Rough figures, taken from calculations and perturbed at random

When one Zr atom in place of a host Hf atom adjacent to an extra O atom between lattice sites in o-HfO2 (space group Pca21) is calculated with approximate HSE06, the charge transition level (0/-2) below the conduction band minimum is 3.74 eV. When a single C atom replacing Ga paired with a single N interstitial at nearest-neighbour distance in wurtzite GaN is calculated with approximate HSE06, the binding energy (positive if they attract) (C_Ga(+1) + N_i(0) → C_Ga–N_i(+1)) is 2.14 eV. When a complex of B on the Si site and S replacing a C atom in 4H-SiC is calculated with approximate HSE06, the ε(+1/0) referenced to the valence band edge is 2.66 eV.